Machine-learning estimates, not calculations

[surrogate r²SCAN+rVV10] rhombohedral NiS(11-20) on rhombohedral Ba3As2O8(0001) (remark: this method failed a lab check: work of separation): interface separation energy = 0.41 J/m^2
[surrogate r²SCAN+rVV10] Fm-3m TaN(100) on P4/nmm HfSiS(001): interface separation energy = 1.34 J/m^2
[surrogate r²SCAN+rVV10] bcc W(110) on tetragonal ZrSiS(001): interface separation energy = 2.25 J/m^2
[surrogate r²SCAN+rVV10] K(110)/zircon-structured YVO4(100) interface (remark: this method failed a lab check: a work of adhesion's change between two substrates): work of interfacial separation per unit area = 0.71 J/m^2
[surrogate r²SCAN+rVV10] cubic SnTe(111) on cubic CuBr(111)A: interface separation energy = 0.39 J/m^2
[surrogate r²SCAN+rVV10] CuAu(101)/MnP-structured NiSi(111) interface (remark: this method has passed no lab check, and failed one on pairs that react): work of interfacial separation per unit area = 2.66 J/m^2
[surrogate r²SCAN+rVV10] rutile RuO2(101) on orthorhombic Sn2S3(001) (remark: this method failed a lab check: work of separation): interface separation energy = 0.68 J/m^2
[surrogate r²SCAN+rVV10] hexagonal WB2(0001) on hexagonal Si3N4(10-10) (remark: this method failed a lab check: work of separation): interface separation energy = 3.84 J/m^2